Provenance: each value below was estimated by a machine-learned model emulating the named method, and none was calculated or measured. Some random noise has been added.

For a system consisting of the Ni-on-Si substitution and Cr substituting for Si in adjacent positions in the SiGe lattice, the estimated HSE06 defect binding energy (pair and separate parts all uncharged, positive means bound) is about 0.2 eV.
Modelling TaB2 (AlB2 type) on Si(001) with Se on a host lattice site at the interface (remark: an idealized interface) with estimated r2SCAN, one finds that the energy of segregation (dopant at the optimal interface site minus dopant in the semiconductor) is -1.6 eV.
Evaluating the total association energy (energy released when the vacancy and all dopants come together, all species neutral) for a cluster of one In and two P substituted next to a vacancy in silicon with estimated HSE06 gives about 5.08 eV.
The estimated HSE06 data give the association energy (energy released on pairing, with all species neutral) for rutile GeO2 containing Zr at an interstitial site and Zn substituting for Ge as nearest neighbours as 7.2 eV.
The predicted bulk-to-interface transfer energy (dopant energy at the best interface site minus that in the semiconductor) for the Mn_i defect at the ZrRh3/Si(001) interface (remark: an idealized interface), using estimated r2SCAN, is -1.8 eV.
Turning to an interstitial Sc atom and Pd at a site normally held by Ge on neighbouring sites in SiGe, ordered as zinc blende (the real alloy is random), the estimated HSE06 pair binding strength (energy by which the neutral pair lies below its separate neutral constituents) amounts to 2.0 eV.
[estimated HSE06] The stepwise interstitial binding energy for an interstitial Hf atom held at the Be4V complex in Ge (Fd-3m) (remark: all defects neutral) is 1.5 eV.
Turning to interstitial F and an extra Ag atom between lattice sites in adjacent positions in the GaP lattice, the estimated HSE06 pair binding strength (energy by which the neutral pair lies below its separate neutral constituents) amounts to 1.65 eV.
The estimated HSE06 result for the neutral complex binding energy of a pair of adjacent defects in SiGe, ordered as zinc blende (the real alloy is random) comprising one Hf atom in an interstitial position and Cd on the Ge sublattice is about 1.8 eV.
System: the Ir(001)/rhenium trioxide-type ReO3(110) interface after the addition of 11.8 atoms of F per square nanometre (remark: not checked against measurements); functional: estimated r2SCAN; interfacial work of separation (both surfaces relaxed, impurity retained by the one that binds it more strongly): 0.5 J/m2.
For P at a site normally held by Si at the boundary between Si3Ge(001) and a film of amorphous Al2O3 (remark: an idealized interface; a learned potential made the glass), we find the estimated r2SCAN interfacial segregation energy to be -0.8 eV.
The estimated HSE06 data give the overall cluster binding energy (all species neutral, positive when more stable than the fully separated parts) for a dopant-vacancy complex of composition C2Ga2V in Si (Fd-3m) as 3.3 eV.
